| crystal | space group | case | theory | result |
|---|---|---|---|---|
| Sr2NiIrO6 | Pbam | at 300 K | ML-r2SCAN+U | kL (no isotope scattering) 2.98 W/m·K |
| LuSnF₇ | P2₁/c, no. 14 | at 300 K | ML-r²SCAN | kL (no isotope scattering) 2.35 W/m·K |
| Cu₃Ta₂O₈ | Cmcm, no. 63 | at 300 K | ML-r²SCAN | kL (no isotope scattering) 6.7 W/m·K |
| Sr₂YBiCu₂O₇ | Ima2, no. 46 | at 300 K | ML-r²SCAN | kL (no isotope scattering) 2.59 W/m·K |
| SrMo₂O₄ | Pmmn, no. 59 | at 300 K | ML-r²SCAN | kL (no isotope scattering) 12.3 W/m·K |
| NiSO₄ | Cmcm, no. 63 | at 300 K | ML-r2SCAN+U | kL (no isotope scattering) 10.6 W/m·K |
| CdAlAsSe | Pmn2₁, no. 31 | at 300 K | ML-r²SCAN | kL (no isotope scattering) 7.4 W/m·K |
| Ba₆Ti₃Al₂GaS₁₅ | Pmc2₁, no. 26 | at 300 K | ML-r²SCAN | kL (no isotope scattering) 1.16 W/m·K |
| Sr₂ScTaO₆ | P1, no. 1 | at 300 K | ML-r²SCAN | kL (no isotope scattering) 2.74 W/m·K |
| Ra8Rh8O19 | Cm | - | ML-r²SCAN | r2SCAN-BTE orientationally averaged lattice thermal conductivity at room temperature in the isotopically pure limit 1.88 W/m·K |
| Mg₇Be₁₄Al₃Zn₇BiTe₃₄ | P2₁/m, no. 11 | - | ML-r2SCAN+rVV10 | r2SCAN-BTE orientationally averaged lattice thermal conductivity at room temperature in the isotopically pure limit 3.8 W/m·K |
| Mn₃Sn(PO₄)₄ | R32, no. 155 | at 300 K | ML-r2SCAN+U | kL (no isotope scattering) 2.75 W/m·K |